Surrogate-model predictions

At the estimated HSE06 level, Br_N-O_i in alpha-GaN shows an E_bind (Br_N•• + O_i× → (Br_N–O_i)••, energy released on pairing) of 0 eV. At the estimated HSE06 level, As on Y's site next to interstitial H in cubic Y2O3 [Ia-3] shows an E_bind (As_Y•• + H_i• → (As_Y–H_i)•••, energy released on pairing) of 0.27 eV. At the ML-predicted HSE06 level, C on In's site next to Cl on O's site in bixbyite In2O3 [Ia-3] shows an E_bind (neutral pair from neutral constituents, energy released on pairing) of 0.87 eV. According to estimated HSE06, Sn_Hf-Ti_Hf in orthorhombic HfO2 [Pca2_1, orthorhombic] has an E_bind (Sn_Hf× + Ti_Hf•• → (Sn_Hf–Ti_Hf)••, energy released on pairing) of 0.15 eV. According to estimated HSE06, P_O-Zn_Ge in α-quartz GeO2 [P3_121, trigonal] has an E_bind (neutral pair from neutral constituents, energy released on pairing) of 4.17 eV. At the ML-predicted HSE06 level, C_N-Lu_Si in beta-Si3N4 shows an E_bind (C_N′ + Lu_Si′ → (C_N–Lu_Si)′′, energy released on pairing) of -1.27 eV. At the ML-predicted HSE06 level, C_O-Ge_Ga in beta-Ga2O3 [C2/m, monoclinic] shows an E_bind (C_O•••• + Ge_Ga• → (C_O–Ge_Ga)•••••, energy released on pairing) of -1.06 eV. According to surrogate HSE06, Ca_W-Nb_W in 2H-WS2 has an E_bind (Ca_W′′ + Nb_W′ → (Ca_W–Nb_W)′′′, energy released on pairing) of -1.12 eV. According to ML-HSE06, Mg_Si-Si_C in 4H-SiC [P6_3mc, hexagonal] has an E_bind (Mg_Si′′ + Si_C× → (Mg_Si–Si_C)′′, energy released on pairing) of -0.3 eV. According to ML-HSE06, Be_i-H_i in c-BN has an E_bind (n-type limit, EF = Ec, energy released on pairing) of 1.13 eV. At the ML-predicted HSE06 level, As_C-Na_i in diamond (C) shows an E_bind (As_C× + Na_i• → (As_C–Na_i)•, energy released on pairing) of 0.37 eV. At the estimated HSE06 level, Fe_Al-Si_Al in theta-Al2O3 shows an E_bind (neutral pair from neutral constituents, energy released on pairing) of 2.95 eV. According to ML-predicted HSE06, Cl_Sb-Si_Ga in zinc-blende GaSb has an E_bind (Cl_Sb× + Si_Ga• + 2 e⁻ → (Cl_Sb–Si_Ga)′, energy released on pairing) of 0.68 eV. According to ML-estimated HSE06, K on Si's site next to interstitial Be in diamond cubic Si [Fd-3m] has an E_bind (n-type limit, EF = Ec, energy released on pairing) of 1.6 eV. According to surrogate HSE06, Cl_i-Mn_i in 2H-MoS2 [P6_3/mmc, hexagonal] has an E_bind (Cl_i× + Mn_i•• → (Cl_i–Mn_i)••, energy released on pairing) of 0.55 eV. According to surrogate HSE06, Ge on Zr's site next to a vacancy of Zr in HfZrO4 [Pc] (an ordered alloy) has an E_bind (Ge_Zr× + V_Zr′′′′ → (Ge_Zr–V_Zr)′′′′, energy released on pairing) of 0.69 eV. According to ML-HSE06, Ca_Zn-Sn_Zn in wurtzite ZnO has an E_bind (neutral pair from neutral constituents, energy released on pairing) of 0.03 eV. According to estimated HSE06, Hf_Sc-Zn_Sc in cubic Sc2O3 has an E_bind (EF = Ev + Eg/2, energy released on pairing) of 0.44 eV. According to estimated HSE06, Cl_S-N_i in zinc-blende ZnS [F-43m, cubic] has an E_bind (neutral pair from neutral constituents, energy released on pairing) of 2.89 eV. According to ML-HSE06, In_La-Na_i in hexagonal La2O3 has an E_bind (In_La′′ + Na_i• → (In_La–Na_i)′, energy released on pairing) of 0.67 eV. According to ML-HSE06, C_As-Ta_In in CuAu-I ordered GaInAs2 (an ordered alloy) has an E_bind (n-type limit, EF = Ec, energy released on pairing) of 0.37 eV. According to ML-predicted HSE06, C on Ga's site next to interstitial H in zinc-blende GaAs [F-43m] has an E_bind (C_Ga• + H_i′ → (C_Ga–H_i)×, energy released on pairing) of 2.06 eV. According to surrogate HSE06, As_P-W_In in zinc-blende InP has an E_bind (As_P× + W_In× → (As_P–W_In)×, energy released on pairing) of 0.29 eV. According to ML-estimated HSE06, Ag_Si-N_O in sinoite (Si2N2O) has an E_bind (EF = Ev + Eg/2, energy released on pairing) of -0.09 eV. According to ML-HSE06, Hf_Ti-V_O in rutile TiO2 has an E_bind (neutral pair from neutral constituents, energy released on pairing) of -0.27 eV. According to ML-estimated HSE06, Fe_Si-Cu_i in alpha-quartz SiO2 has an E_bind (Fe_Si× + Cu_i• → (Fe_Si–Cu_i)•, energy released on pairing) of 1.99 eV. At the ML-estimated HSE06 level, Fe_Be-Hf_Be in wurtzite BeO [P6_3mc, hexagonal] shows an E_bind (Fe_Be× + Hf_Be× → (Fe_Be–Hf_Be)×, energy released on pairing) of 1.65 eV. At the ML-estimated HSE06 level, In on Zr's site next to Si on Zr's site in monoclinic ZrO2 [P21/c] shows an E_bind (In_Zr′ + Si_Zr• → (In_Zr–Si_Zr)×, energy released on pairing) of 0.6 eV. According to ML-estimated HSE06, C_Cu-V_O in cuprite Cu2O has an E_bind (p-type limit, EF = Ev, energy released on pairing) of 0.39 eV. At the ML-predicted HSE06 level, C_Sn-N_O in rutile SnO2 [P4_2/mnm, tetragonal] shows an E_bind (neutral pair from neutral constituents, energy released on pairing) of 0.8 eV. At the ML-predicted HSE06 level, a vacancy of O next to a vacancy of O in HfSiO4 [I41/amd] shows an E_bind (V_O′′ + V_O′ → (V_O–V_O)′′′, energy released on pairing) of 0.69 eV. According to estimated HSE06, Te_As-W_Al in zinc-blende AlAs [F-43m, cubic] has an E_bind (neutral pair from neutral constituents, energy released on pairing) of 1.08 eV.